Learned estimates of DFT results for real and hypothetical materials (not simulated directly).

Calculations on amorphous Y0.15Te0.11Se0.74 with ML-r²SCAN with HSE06's shift (remark: a learned potential made the glass; this method failed a lab check) yield a predicted Tauc gap of 1.27 eV. Calculations on the (0001) surface of Ca2MgC6O6N6 in R-3 with ML-DFT-r2SCAN yield an ionisation energy of 6.57 eV. With ML-r²SCAN+rVV10 with HSE06 band edges, we obtain for an In(101)/rock salt-structured NaCl(001) stack a ΦBn of 2.71 eV. With ML-DFT-r2SCAN, we obtain for the (130) surface of Sc2SiC in Cmcm a work function φ of 3.77 eV. Calculations on an Ir(001)/β-YF3-structured YF3(010) stack with ML-r²SCAN+rVV10 (remark: this method failed a lab check) yield an interfacial work of separation of 0.48 J m-2. Calculations on Cd2MnI6 in P-31m with ML-r²SCAN+U+rVV10 yield a hole effective mass of 1.61 mₑ. Calculations on ZnAl2O4(100) [Fd-3m]/ScNbO4(110) [P2/c] with ML-r²SCAN+rVV10 with HSE06 band edges yield a valence band offset (ZnAl2O4 relative to ScNbO4) of -0.03 eV. Calculations on the BaSc4Si5O17 (100) surface in P21/m (from the bulk band edges) with ML-DFT-HSE06 yield an ionisation energy of 8.11 eV. With ML-RPBE, we obtain for the Hf2MoB6 (10-11) surface in P6/mmm a DFT-RPBE adsorption energy E_ads of O of -1.55 eV. Calculations on La9Al4Cu2Pt18Rh3 in I-43m with ML-DFT-r2SCAN yield a predicted band-gap energy of 0.00 eV. With ML-DFT-r2SCAN, we obtain for Sr2UF11 in Ibam a predicted band-gap energy of 1.57 eV. With ML-DFT-r2SCAN, we obtain for MgTa6O16 in Pm a high-frequency dielectric constant ε∞ (r2SCAN) of 4.93.